Estimates for ideal, clean interfaces

Formula	Theory	Remark	Result
film of α-Ti3AlC2(0001) on tetragonal ZnGeP2(101)	ML-predicted r2SCAN+rVV10	this method failed a lab check: work of separation	work of separation (WoS) 3.16 J/m2
Ta-terminated 211 MAX-structured Ta2AlC(0001) covered by Ta(110)	ML-predicted r2SCAN+rVV10	this method has passed no lab check, and failed one on pairs that react	interfacial cleavage energy 5.68 J/m2
film of monoclinic Pd7Se2(10-1) on cubic LaN(100)	ML-predicted r2SCAN+rVV10	this method failed a lab check: work of separation	work of separation (WoS) 1.93 J/m2
FeB-structured ZrSi(210) covered by TiAl(101)	ML-predicted r2SCAN+rVV10	this method has passed no lab check, and failed one on pairs that react	interfacial cleavage energy 3.1 J/m2
film of bct In(001) on orthorhombic BiTaO4(110)	ML-predicted r2SCAN+rVV10	this method failed a lab check: work of separation	work of separation (WoS) 0.79 J/m2
film of orthorhombic HfTe5(010) on α-CaF2(111)	ML-predicted r2SCAN+rVV10	this method failed a lab check: work of separation	work of separation (WoS) 0.19 J/m2
MnP-structured NiGe(210) covered by Ce(111)	ML-predicted r2SCAN+rVV10	this method has passed no lab check, and failed one on pairs that react	interfacial cleavage energy 3.03 J/m2
film of hexagonal MnBi(10-10) on monoclinic ScTaO4(110)	ML-predicted r2SCAN+rVV10	this method failed a lab check: work of separation	work of separation (WoS) 0.35 J/m2
film of rhombohedral PdCoO2(0001) on hexagonal Ho(10-10)	ML-predicted r2SCAN+rVV10	-	work of separation (WoS) 5.95 J/m2
film of cubic TiW(100) [bcc (100)] on TiSi2(111) (Fddd)	ML-predicted r2SCAN+rVV10	-	work of separation (WoS) 4.01 J/m2
anti-CdI2-structured Ta2C(0001) covered by RuAl(110)	ML-predicted r2SCAN+rVV10	this method has passed no lab check, and failed one on pairs that react	interfacial cleavage energy 5.31 J/m2
film of cubic ZrMo2(110) on body-centered cubic Li(110)	ML-predicted r2SCAN+rVV10	-	work of separation (WoS) 2.08 J/m2